Output of a DFT surrogate for possibly hypothetical materials

crystal, space group, system, functional, remark, result
Rb7TiH7Se8O32, P1, "neutral Se vacancy, Se-rich", ML-DFT-r2SCAN, -, defect formation enthalpy ΔH_f 3.61 eV
MgTe, #216, Mg interstitial, ML-r²SCAN+rVV10 with HSE06 band edges, further charges may be stable, trap level E_t − E_v (+1/0) 2.76 eV
CaScInPd8, #164, -, ML-DFT-r2SCAN, -, formation energy from the elements -0.65 eV atom⁻¹
"trigonal CaMg2N2(10-11) covered by cubic SrF2(111), coincidence cell 3", -, -, ML-r²SCAN+rVV10 with HSE06 band edges, -, hole barrier from SrF2 into CaMg2N2 -6.17 eV
amorphous SiO2/HfO2 with an oxide layer of 75% Lu and 25% Po, -, -, ML-DFT-r2SCAN, a learned potential made the glass; this method failed a lab check; the HfO2 is largely crystalline, gate threshold voltage shift -0.614 V
Sr2Sn6Au, #164, -, ML-DFT-r2SCAN, -, formation energy from the elements -0.39 eV atom⁻¹
"non-crystalline silver-selenium-sulfur (8 at.% Ag, 67 at.% Se and 25 at.% S)", -, -, ML-r²SCAN+rVV10, a learned potential made the glass, dens. 4.17 g/cc
In6Ga2CuTe12Se7, #1, -, ML-r²SCAN+rVV10, without LO-TO splitting, highest phonon wavenumber at q = 0 (without LO–TO splitting) 251 cm^-1
(110)-oriented HgZn2Si3As6 surface, #140, from the bulk band edges, ML-r²SCAN+rVV10, -, ionization potential (IP) 5.03 eV
Ga2Fe4S9O36, #148, -, ML-r²SCAN+U, -, predicted electronic band gap 2.53 eV
"interface of Si with Si0.25Ge0.71875Sn0.03125, (110) orientation, at the in-plane lattice constant of Ge", -, -, ML-HSE06 with spin–orbit coupling, this method failed a lab check, electron barrier from Si into Si0.25Ge0.71875Sn0.03125 0.44 eV
BaCaZr2O6, #65, -, ML-DFT-r2SCAN, -, CBM effective mass 0.66 m_0
GeSe3S, #144, "Se hopping between interstitial positions, ion charge: 3, path: the easiest", ML-r²SCAN+rVV10 on a learned potential's paths, -, diffusion barrier 0.52 eV
Tl2ZrSnS4, C2/c, "S vacancy, in the growth that favours it most", ML-r²SCAN with HSE06 band edges, further charges may be stable, energy of defect formation with the Fermi level at the gap centre 1.42 eV
Pt5AsSe3, P21, -, ML-DFT-r2SCAN, -, plasma frequency 2.82 eV
TlLa2NpO8, #176, "neutral Np vacancy, Np-rich", ML-DFT-r2SCAN, -, defect formation enthalpy ΔH_f 14.11 eV
AcY2Al2RhO9, #25, -, ML-DFT-r2SCAN, -, modulus of rigidity 110 GPa
"tetragonal AlInAs2(112) [zincblende (110)] covered by cubic LiF(100), coincidence cell 2", -, -, ML-r²SCAN+rVV10 with HSE06 band edges, -, hole barrier from LiF into AlInAs2 -5.73 eV
"amorphous SiO2/HfO2 with a mixed-oxide dipole layer (50% Ba, 50% Ho)", -, -, ML-DFT-r2SCAN, a learned potential made the glass; this method failed a lab check; the HfO2 is largely crystalline, gate threshold voltage shift -0.921 V
Ca3As2, #113, -, ML-r²SCAN+rVV10, without LO-TO splitting, highest phonon wavenumber at q = 0 (without LO–TO splitting) 243 cm^-1
Ca(111) in contact with Sr-terminated orthorhombic perovskite-structured SrHfO3(010), -, -, ML-r²SCAN+rVV10, this method failed a lab check, interfacial cleavage energy 0.97 J/m^2
Li4CdSi3Se2S7, #9, -, ML-DD-RSH-CAM with spin-orbit coupling, -, predicted electronic band gap 4.80 eV
Zr3IrPd5, P-62m, -, ML-DFT-r2SCAN, -, plasma frequency 3.26 eV
hexagonal MoTe2(0001) covered by cubic ZnAl2O4(110), -, -, ML-r²SCAN+rVV10, this method failed a lab check, work of separation (WoS) 0.34 J/m^2